# Estimates from a network trained on simulations (not first-principles results)

Calculations on MgAl2SiN4 (#4) with ML-r2SCAN yield a static permittivity of 8.2.
Calculations on BeInAlTe3Se (#1) with ML-r²SCAN and r²SCAN+rVV10 yield a static permittivity of 10.2.
Calculations on Sr3CaGe2O8 (#9) with ML-r2SCAN yield a static permittivity of 14.5.
With ML-r2SCAN, we obtain for Sr6N3Br2F (#71) a static permittivity of 17.1.